Surrogate-model predictions

surrogate r2SCAN+rVV10 run on Fm-3m TaN(100) on Pm-3n W(100) finished: work of separation (WoS) = 4.66 J/m2
surrogate r2SCAN+rVV10 run on NiSb (10-11) [P6_3/mmc] on a ScGe (010) [Cmcm] substrate finished: work of separation (WoS) = 2.39 J/m2
surrogate r2SCAN+rVV10 run on TiAl (101) [P4/mmm] on a Mg (10-11) [P6_3/mmc] substrate finished: work of separation (WoS) = 2.09 J/m2
surrogate r2SCAN+rVV10 run on Mg (10-11) [P6_3/mmc] on an YNiSb (110) [F-43m] substrate (remark: this method failed a lab check: work of separation) finished: work of separation (WoS) = 1.5 J/m2
surrogate r2SCAN+rVV10 run on R-3m MoB2(10-14) on P4/nmm LaCuOS(001) (remark: this method failed a lab check: work of separation) finished: work of separation (WoS) = 1.78 J/m2
surrogate r2SCAN+rVV10 run on PdCu3 (110) [Pm-3m] on a Si (111) [Fd-3m] substrate (remark: this method failed a lab check: work of separation) finished: work of separation (WoS) = 3.18 J/m2
surrogate r2SCAN+rVV10 run on Fm-3m ThSe(100) on Fm-3m LuN(100) (remark: this method failed a lab check: work of separation) finished: work of separation (WoS) = 0.73 J/m2
surrogate r2SCAN+rVV10 run on I4/mmm Ba2ZnN2(101) on R-3m Ba2NF(0001) finished: work of separation (WoS) = 0.47 J/m2
surrogate r2SCAN+rVV10 run on Cu3Au (100) [Pm-3m] on a Ti3SiC2 (0001) [P6_3/mmc] substrate finished: work of separation (WoS) = 4.42 J/m2
surrogate r2SCAN+rVV10 run on Fm-3m Au(100) on R-3m CuAlO2(01-12) (remark: this method failed a lab check: work of separation) finished: work of separation (WoS) = 1.05 J/m2
surrogate r2SCAN+rVV10 run on Ga2Te5 (100) [I4/m] on a Bi2O2Te (101) [I4/mmm] substrate finished: work of separation (WoS) = 0.32 J/m2
surrogate r2SCAN+rVV10 run on WC (10-10) [P-6m2] on a Ba2BiSbO6 (10-14) [R-3] substrate (remark: this method failed a lab check: work of separation) finished: work of separation (WoS) = 1.57 J/m2
surrogate r2SCAN+rVV10 run on R-3m RbLuS2(0001) on P4mm PbTiO3(100) finished: work of separation (WoS) = 0.34 J/m2
surrogate r2SCAN+rVV10 run on TaC (100) [Fm-3m] on a NaF (100) [Fm-3m] substrate (remark: this method failed a lab check: work of separation) finished: work of separation (WoS) = 1.12 J/m2
surrogate r2SCAN+rVV10 run on Fddd Ag2SeO4(011) on Fd-3m ZnAl2O4(110) finished: work of separation (WoS) = 1.25 J/m2
surrogate r2SCAN+rVV10 run on RuB2 (100) [Pmmn] on a Pd (100) [Fm-3m] substrate finished: work of separation (WoS) = 4.29 J/m2
surrogate r2SCAN+rVV10 run on C2/m Ni3Sn4(100) on P-31c Ti3O(10-11) finished: work of separation (WoS) = 3.82 J/m2
surrogate r2SCAN+rVV10 run on Pm-3m ErMg(111) on Fm-3m KCl(100) (remark: this method failed a lab check: work of separation) finished: work of separation (WoS) = 0.43 J/m2
surrogate r2SCAN+rVV10 run on NiAl(110) on B-ended ReB2(0001) (rhenium diboride structure) (remark: this method has passed no lab check, and failed one on pairs that react) finished: interfacial cleavage energy = 2.72 J/m2
surrogate r2SCAN+rVV10 run on PdAs2 (110) [Pa-3] on a Zr (0001) [P6_3/mmc] substrate finished: work of separation (WoS) = 3.4 J/m2
surrogate r2SCAN+rVV10 run on Ti3InN (111) [Pm-3m] on a Co2MnSi (111) [Fm-3m] substrate finished: work of separation (WoS) = 4.33 J/m2
surrogate r2SCAN+rVV10 run on Cd (10-11) [P6_3/mmc] on a LaSeF (10-10) [P6_3/mmc] substrate (remark: this method failed a lab check: work of separation) finished: work of separation (WoS) = 0.45 J/m2
surrogate r2SCAN+rVV10 run on Ni3C (10-14) [R-3c] on a BaS3 (001) [P-42_1m] substrate (remark: this method failed a lab check: work of separation) finished: work of separation (WoS) = 2.27 J/m2
surrogate r2SCAN+rVV10 run on ScSe (100) [Fm-3m] on an AgBr (100) [Fm-3m] substrate (remark: this method failed a lab check: work of separation) finished: work of separation (WoS) = 0.53 J/m2
surrogate r2SCAN+rVV10 run on Nb (110) on Li3PO4 (110) (remark: this method failed a lab check: a work of adhesion's change between two substrates) finished: interfacial cleavage energy = 0.72 J/m2
surrogate r2SCAN+rVV10 run on PtAl (110) [P2_13] on a CuInTe2 (110) [I-42d] substrate (remark: this method failed a lab check: work of separation) finished: work of separation (WoS) = 1.46 J/m2
surrogate r2SCAN+rVV10 run on Sr3SnO (100) [Pm-3m] on a B6O (01-12) [R-3m] substrate (remark: this method failed a lab check: work of separation) finished: work of separation (WoS) = 2.43 J/m2
surrogate r2SCAN+rVV10 run on Fd-3m HfMo2(100) on P4/nmm ZrS(001) finished: work of separation (WoS) = 2.72 J/m2
surrogate r2SCAN+rVV10 run on P63/mmc Zr2InN(0001) on I4/mcm TiSb2(112) finished: work of separation (WoS) = 3.37 J/m2
surrogate r2SCAN+rVV10 run on Fm-3m Ag(111) on Pmc21 ScAlN2(100) [wurtzite (11-20)] (remark: this method failed a lab check: work of separation) finished: work of separation (WoS) = 1.21 J/m2
surrogate r2SCAN+rVV10 run on ThTe (110) [Pm-3m] on a Pt3Si (11-1) [C2/m] substrate finished: work of separation (WoS) = 2.93 J/m2
surrogate r2SCAN+rVV10 run on TiSi2 (021) [Cmcm] on a Co2MnGe (100) [Fm-3m] substrate finished: work of separation (WoS) = 4.33 J/m2